| compound | space group | case | theory | energy of formation [eV] |
|---|---|---|---|---|
| LiIr6In5 | C2/m | neutral Li vacancy, Li-rich growth conditions | ML-r2SCAN | 1.64 |
| Y3AsSe2 | P-3m1 | neutral Y vacancy, Y-rich growth conditions | ML-r2SCAN | 1.21 |
| Pb2Dy2O7 | Fd-3m | neutral O vacancy, O-rich growth conditions | ML-r²SCAN+U | 1.98 |
| NiGa3 | Pm-3m | neutral Ga vacancy, Ga-rich growth conditions | ML-r2SCAN | -0.37 |
| InGe2Bi3Se8 | R-3m | neutral Bi vacancy, Bi-rich growth conditions | ML-r²SCAN+rVV10 | 1.82 |
| Ti2MnAl | P4/mmm | neutral Mn vacancy, Mn-rich growth conditions | ML-r2SCAN | 2.20 |
| tetragonal double perovskite strontium zinc tungstate | - | neutral Sr vacancy, Sr-rich growth conditions | ML-r2SCAN | 9.33 |
| Y5Al6Ga5Ag13 | R-3m | neutral Ga vacancy, Ga-rich growth conditions | ML-r2SCAN | 1.11 |